Compound; Theory; Remark; Predicted Tauc gap energy E_T [eV]
amorphous Si71Al17Ca12 oxynitride with 42% N; ML-r2SCAN with HSE06's shift; "a learned potential made the glass; this method failed a lab check"; 5.3